Estimates, from a fitted model

Each compound, then its ML-estimated bulk modulus [GPa]
OsSi0.08B1.92 351
Er2Ir0.5Pt1.5O7 195
Cr$_{0.24}$V$_{1.76}$O$_{3}$ (chromium vanadium oxide) 199
Ag3Ni 120
Al0.02Ge0.98 70
intermetallic Ni$_{3}$Rh 201
intermetallic Nd$_{2}$Pd$_{1.6}$Mg$_{1.4}$ 60
Br2 N1 Na5 23.6